Crystal & Symmetry & Case & Method & Remark & Result \\
\hline
InAu2Ca & Fm-3m & neutral missing In atom, in the indium-rich limit & ML-r²SCAN & - & defect formation enthalpy ΔH_f 1.28 eV \\
Nb4O & P-42_1c & - & ML-r²SCAN & - & average linear thermal expansivity at T = 300 K 6.4 ppm/°C \\
Se8H12O8Si & P-42_1c & - & ML-r²SCAN+rVV10 & - & predicted energy gap 2.07 eV \\
bilayer HfTeS & - & - & ML-r²SCAN+rVV10 & this method failed a lab check & work of adhesion 0.278 J m-2 \\
a-Ge13S16Sb13Se58 & - & - & an ML model of a learned potential & - & dens. 4.15 g cm⁻³ \\
ReKO3 & Pm-3m & single K ↔ Re site swap, charge: 0 & ML-r²SCAN+U & - & defect formation energy E_form of a closely spaced antisite pair 6.77 eV \\
GdAlO3(100) (Pnma) on top of Sr2Nb2O7(010) (Cmc2_1) & - & - & ML-r²SCAN+rVV10 with HSE06 band edges & 4f levels left out & VBM of GdAlO3 relative to Sr2Nb2O7 0.68 eV \\
Ca(001) on a Zr-terminated CaZrO3(010) substrate & - & - & ML-r²SCAN+rVV10 & this method failed a lab check & interfacial work of separation 1.44 J m-2 \\
W2Ta2NaKN8 & P-1 & - & ML-r²SCAN+rVV10 & - & predicted energy gap 1.81 eV \\
Sb(0001) on a PtSi(210) substrate & - & - & ML-r²SCAN+rVV10 & this method failed a lab check & interfacial work of separation 0.99 J m-2 \\
(010) ThRbKSe3 surface & Cmcm & - & ML-r²SCAN & - & VBM depth below vacuum 3.54 eV \\
(231) WVAc3Ca surface & I4/m & - & ML-r²SCAN & - & work function φ 2.72 eV \\
Be3MgO4 & R3m & O_i migration, path: the easiest & ML-r²SCAN on a learned potential's paths & - & migration energy 0.62 eV \\
amorphous Si77Sc23 oxide & - & - & ML-HSE06 & a learned potential made the glass & predicted electronic gap counting tail states 5.72 eV \\
(104) BeOs3Al4 surface & P4/mmm & - & ML-r²SCAN & - & work function φ 4.88 eV \\
TaAs(101) (I4_1md) contact to AlN(110) (F-43m) & - & - & ML-r²SCAN+rVV10 with HSE06 band edges & this method failed a lab check & n-type barrier height 1.83 eV \\
Ta2BeSiO8 & I-4m2 & - & ML-HSE06 & - & ε_inf 4.23 \\
a-Si0.75Al0.25OxNy (N/(N+O) = 0.71) & - & - & ML-r²SCAN & a learned potential made the glass & static dielectric constant 8.2 \\
a-In0.69Zn0.24Ge0.07O1.415 & - & - & ML-r²SCAN+rVV10 & a learned potential made the glass & tensile modulus 104 GPa \\
ZnYGe & P-6m2 & - & ML-r²SCAN & - & free-carrier plasma frequency 4.21 eV \\
NbC contact on Si(110) & - & - & ML-r²SCAN with HSE06 band edges & this method failed a lab check & n-type barrier height 0.37 eV \\
MoBr4Cl & P-1 & - & ML-r²SCAN+U+rVV10 and HSE06 & - & ε_inf 5.50 \\
Cu3Au(111) on a LiF(001) substrate & - & - & ML-r²SCAN+rVV10 & this method failed a lab check & interfacial work of separation 0.37 J m-2 \\
(11-2) Ac5F2O12 surface & C2/m & - & ML-RPBE & - & OOH adsorption energy using the revised PBE functional of Hammer, Hansen and Nørskov 3.86 eV \\